Task: estimate the ML-DFT-r2SCAN result for NiCuAl2 (Fm-3m).
Answer: elastic stiffness constant C44 124.5 GPa